Surrogate-model predictions

crystal & symmetry & case & theory & binding energy (positive if they attract) (C_i(+1) + Li_i(+1) → C_i–Li_i(+2)) [eV] \\
\hline
4H-silicon carbide & P63mc & pair made of a Li interstitial defect and the C self-interstitial & estimated HSE & 0.21 \\